Estimates from a network trained on simulations for known or invented materials (not first-principles results):

At the ML-r²SCAN level, Mo4Cr3Ta2 (space group C2/m, monoclinic) shows a plasma frequency of 4.23 eV.
According to ML-r²SCAN, Rh6Pd3La4Ba2 (space group Immm, orthorhombic) has a plasma frequency of 2.52 eV.
At the ML-r²SCAN level, RhBa2 (space group Pnma, orthorhombic) shows a plasma frequency of 2.21 eV.
At the ML-r²SCAN level, Rh8Pt4Ni3CoLa32 (space group P2/m, monoclinic) shows a plasma frequency of 1.85 eV.
According to ML-r²SCAN, GaIn5Ti5La6P2 (space group P6_3mc, hexagonal) has a plasma frequency of 1.15 eV.
At the ML-r²SCAN level, MnRh9Au2 (space group P4) shows a plasma frequency of 4.37 eV.
According to ML-r²SCAN, LaU2S6 (space group P-3m1, trigonal) has a plasma frequency of 0.73 eV.
According to ML-r²SCAN, from the Fermi surface, YMgSb2 (space group Pbcm) has a mean plasma frequency of 3.21 eV.